Estimated by a model fitted to DFT

rutile TiO2 [P42/mnm], Ga on Ti's site next to S on O's site; surrogate HSE06 (remark: shallow levels aren't counted); (3+/+) thermodynamic transition level below the conduction band edge 1.94 eV
ZB InP, Li$_\text{i}$–N$_\text{i}$ complex; ML-HSE06 (remark: shallow levels aren't counted); (+/0) thermodynamic transition level below the conduction band edge 0.95 eV
ferroelectric orthorhombic HfO$_{2}$, B$_\text{Hf}$–Y$_\text{Hf}$ complex; ML-predicted HSE06 (remark: shallow levels aren't counted); (3-/4-) thermodynamic transition level below the conduction band edge 0.44 eV